Approximate values from a learned model for possibly hypothetical materials.

compound	symmetry	case	method	remark	result
Na1 Se3 Y2	P6₃/mmc	-	ML-PBEsol	-	heat of formation -1.75 eV/atom
Ru(0001) on ZrSi(111) (FeB structure)	-	-	ML-r²SCAN+rVV10	this method failed a lab check	W_sep 4.32 J/m2
orthorhombic Bi₂S₃(100) deposited on tetragonal CuInSe₂(101)	-	-	ML-r²SCAN+rVV10 with HSE06 band edges	-	valence band offset ΔEv (positive if lower in CuInSe₂) -1.14 eV
La2BN3	P21	Rh on N's site	ML-r²SCAN with HSE06 band edges	further charges may be stable	acceptor level (0/-) above Ev 1.40 eV
Ba2 I1 Sb1(101̄4) surface	R3̄m	-	ML-r²SCAN+rVV10	-	ionisation energy 3.54 eV
amorphous Zn57Ga38In5 oxide	-	-	ML-r²SCAN+rVV10	a learned potential made the glass	dens. 5.44 g/cm3
Al3 Ga1 Sr1	I4mm	-	ML-r²SCAN, quasi-harmonic to first order	-	direction-averaged linear expansion coefficient αL(300 K) computed with the r2SCAN functional 15.0 ppm/°C
Co1 Ge9 Pd3 Y12 Zn3	P6̄m2	-	ML-r²SCAN+rVV10	-	heat of formation -0.89 eV/atom
Cu3Au(111) on PtSi(011) (MnP structure)	-	-	ML-r²SCAN+rVV10	this method failed a lab check	W_sep 2.59 J/m2
Ir2 O6 Y1	C2	-	ML-r²SCAN+U	-	electron effective mass m* 4.9 mₑ
As1 Ru1 Ta1	F4̄3m	tin substituting for arsenic, in the growth that favours it most	ML-r²SCAN with HSE06 band edges	further charges may be stable	formation energy with the Fermi level at midgap 0.48 eV
Ga	I4/mmm	S at infinite dilution	ML-r2SCAN	-	heat of solution with respect to the pure elemental solute 0.49 eV
Pm-3m TbMg(111) on P-3m1 HfS2(0001)	-	-	ML-r²SCAN+rVV10 with HSE06 band edges	this method failed a lab check; 4f levels left out	n-type SBH 0.22 eV
Gd3 La2 O12 Sm3	P1̄	single Gd ↔ La site swap, charge: 0	ML-r2SCAN	-	antisite pair formation energy (nearby sites) -0.11 eV
Cs2KLiGe2F12	P-1	-	ML-r²SCAN+rVV10	-	predicted energy gap 6.99 eV
PbMg2O4	P4122	-	ML-r2SCAN	-	r2SCAN high-frequency relative permittivity 3.88
La2Co5Ni5	Pmmm	(114) surface	ML-r2SCAN	-	vacuum work function 3.56 eV
P20 Pt9 Si1	P2₁/c	-	ML-r²SCAN+rVV10	-	predicted energy gap 0.42 eV
K3 Po1 Sc3 Se5	P2₁/m	-	ML-r2SCAN	-	predicted energy gap 1.07 eV
Mo(O) alloy at 450 K	-	-	ML-r2SCAN	-	ΔG_seg (bulk → GB) -2.68 eV
Ge₂₇Te₂₂Se₅₁ glass (at.%)	-	-	an ML model of a learned potential	-	dens. 4.36 g/cm3
Be1 Mo1 N2	I4̄m2	lithium substituting for beryllium	ML-r²SCAN with HSE06 band edges	further charges may be stable	acceptor level (0/-) above Ev 0.02 eV
Y3 Zn11	Immm	-	ML-r2SCAN	-	heat of formation -0.37 eV/atom
B₇₇C₂₃ glass (at.%, 2.778 g/cm3)	-	-	ML-r2SCAN	a learned potential made the glass	total dielectric constant (electronic + ionic) 16.8